Values estimated by a neural network for real and hypothetical materials (not simulated directly):

ML-r2SCAN meta-GGA gives the (041) surface of KY2CuS4 in Cmcm a surface energy of 0.6 J/m².
ML-r2SCAN with HSE06's shift predicts that melt-quenched amorphous Ge$_{0.39}$Se$_{0.38}$Te$_{0.23}$ (remark: a learned potential made the glass; this method failed a lab check) has an estimated Tauc gap of 0.8 eV.
ML-r2SCAN+U, with HSE06's ε∞ predicts that orthorhombic ZrTi$_7$Sn$_{16}$O$_{32}$ in I222 has a static permittivity of 38.
ML-r2SCAN+rVV10 predicts that melt-quenched amorphous Si-C-N (31 at.% C and 30 at.% N, balance Si, 2.338 g/cc) (remark: a learned potential made the glass) has a Young's modulus of 171 GPa.
ML-r2SCAN meta-GGA gives the hexagonal FeCo$_6$Os(20$\bar{2}$3) surface in P$\bar{6}$m2 a surface energy of 2.6 J/m².
ML-r2SCAN meta-GGA gives hexagonal FrMgBSbP in P6$_3$/mmc a bulk modulus of 34 GPa.
ML-r2SCAN meta-GGA predicts that tetragonal Mo$_2$Ir$_2$WSe$_8$O$_4$ in I$\bar{4}$ has a bulk modulus of 38 GPa.
ML-r2SCAN+rVV10 predicts that the interface between Cr (110) and NiSi$_2$ (111) (remark: this method failed a lab check) has a work of separation of 3.5 J/m².